ML-r²SCAN predicts that double perovskite TaInSr2O6 (temperature: 300) has a Tr(κ_L)/3 of the isotopically pure material at 300 K (BTE, r2SCAN functional) of 4 W/mK.
ML-r²SCAN+rVV10 gives the (10-1) surface of Na3LiNp2Se6 (space group C2/m) an ionization potential of 5.0 eV.
ML-r²SCAN gives Ti2La2HI12Cl (space group P63/mmc, hexagonal) a B_0 of 10 GPa.
ML-r²SCAN+rVV10 gives AlCsSb2 (space group C2/c, monoclinic) an estimated electronic band gap of 0.9 eV.